Estimates for ideal, clean interfaces

P6/mmm SrPd5(0001) on P6/mmm NbB2(0001) was studied in ML-predicted r2SCAN+rVV10, where its work of separation equals 5.31 J/m².

Fm-3m PtSn2(111) on R3m Sb2TeSe2(0001) was studied in ML-predicted r2SCAN+rVV10 (remark: this method failed a lab check: work of separation), where its work of separation equals 0.38 J/m².

Within ML-predicted r2SCAN+rVV10, Fm-3m Ag (100) on a Cmcm BaPdS2 (110) substrate (remark: this method failed a lab check: work of separation) is found to have a work of separation of 0.78 J/m².

Within ML-predicted r2SCAN+rVV10, Fm-3m Al (100) on a Fm-3m Rh2P (111) substrate is found to have a work of separation of 3.11 J/m².

Within ML-predicted r2SCAN+rVV10, P6/mmm LaCu2 (0001) on a P-3m1 La2O3 (01-11) substrate (remark: this method failed a lab check: work of separation) is found to have a work of separation of 0.98 J/m².

Within ML-predicted r2SCAN+rVV10, P4/mbm Nb3B2 (100) on a P63/m Nb3S4 (10-10) substrate is found to have a work of separation of 3.3 J/m².

Fd-3m Ge (111) on a P-3m1 TiS2 (0001) substrate was studied in ML-predicted r2SCAN+rVV10, where its work of separation equals 0.87 J/m².

Pnma Cr3C(010) on Pnma TcP3(100) was studied in ML-predicted r2SCAN+rVV10 (remark: this method failed a lab check: work of separation), where its work of separation equals 4.56 J/m².

I4/mmm HfH2 (112) on a P4132 Nb3Al2C (100) substrate was studied in ML-predicted r2SCAN+rVV10, where its work of separation equals 2.99 J/m².

Within ML-predicted r2SCAN+rVV10, I41/a CaWO4 (112) on an I-42m Cu2ZnGeSe4 (101) substrate is found to have a work of separation of 0.52 J/m².

Within ML-predicted r2SCAN+rVV10, P63/mmc Zn (0001) on a P63/m Ti3Se4 (10-10) substrate is found to have a work of separation of 1.09 J/m².

Pm-3m FeNi3 (111) on a R-3m CaCN2 (11-20) substrate was studied in ML-predicted r2SCAN+rVV10 (remark: this method failed a lab check: work of separation), where its work of separation equals 0.92 J/m².

Within ML-predicted r2SCAN+rVV10, the Zr-terminated SrZrO3 (101) (orthorhombic perovskite structure)/Ag (001) interface (remark: this method failed a lab check: a work of adhesion's change between two substrates) is found to have a work of separation of 1.05 J/m².

C2/m Nb2Se(001) on R-3 ZnSnF6(01-12) was studied in ML-predicted r2SCAN+rVV10 (remark: this method failed a lab check: work of separation), where its work of separation equals 0.7 J/m².

Within ML-predicted r2SCAN+rVV10, Fm-3m NbN(100) on Fm-3m Co2MnSn(100) is found to have a work of separation of 3.3 J/m².

Cmc21 Sr2Nb2O7 (010) on a Pnma LaInO3 (100) substrate was studied in ML-predicted r2SCAN+rVV10, where its work of separation equals 1.26 J/m².

P63/mmc AlTi4N3(0001) on Fd-3m C(110) was studied in ML-predicted r2SCAN+rVV10 (remark: this method failed a lab check: work of separation), where its work of separation equals 6.84 J/m².

Within ML-predicted r2SCAN+rVV10, Cmcm ScSi (010) on a Cmcm LaRh (010) substrate is found to have a work of separation of 1.58 J/m².

Within ML-predicted r2SCAN+rVV10, the OsB2 (210) (ruthenium diboride structure)/Cu (111) interface (remark: this method has passed no lab check, and failed one on pairs that react) is found to have a work of separation of 3.17 J/m².

Fm-3m ZrC (100) on a P63/mmc Ru (10-11) substrate was studied in ML-predicted r2SCAN+rVV10, where its work of separation equals 3.61 J/m².

Within ML-predicted r2SCAN+rVV10, Cmcm Zr3AlN (001) on a Pm-3m Ti3AlN (110) substrate is found to have a work of separation of 3.71 J/m².

Fm-3m Co2FeAl (100) on an I4/mmm ZrAl3 (001) substrate was studied in ML-predicted r2SCAN+rVV10, where its work of separation equals 5.6 J/m².

Pm-3m ZrIr3 (110) on a C2/m Ga2O3 (100) substrate was studied in ML-predicted r2SCAN+rVV10 (remark: this method failed a lab check: work of separation), where its work of separation equals 1.63 J/m².

P4/nmm ZrSiS (001) on a Pnma Co2Si (100) substrate was studied in ML-predicted r2SCAN+rVV10, where its work of separation equals 2.48 J/m².